Estimated by a model fitted to DFT

Nb(110) on top of Fe<sub>3</sub>Si(100) | ML-estimated r²SCAN+rVV10 | ideal work of separation: 4.83 J/m2
NbIr(110) on top of AlAs(110) | ML-estimated r²SCAN+rVV10 (remark: this method failed a lab check: work of separation) | ideal work of separation: 2.69 J/m2